Estimates, from a fitted model

# ML-estimated highest phonon frequency [cm⁻¹]; ML-estimated bulk modulus [gigapascals]; ML-estimated formation enthalpy [eV per atom]
SmBr2 170 21.5 -2.1
SrLiZn3As3 300 55 -0.67
Li5SiO4(OH) 2000 60 -2.4
phosphorus(V) sulfide (P2S5) 630 10.4 -0.24
LaH6B 2300 45.8 -0.40
HoNO4 1300 90 -1.8
Ce3RuCl3 (Pnma) 280 41.8 -1.8
Sr3Zn6Cr2C3N14 1800 93 -0.50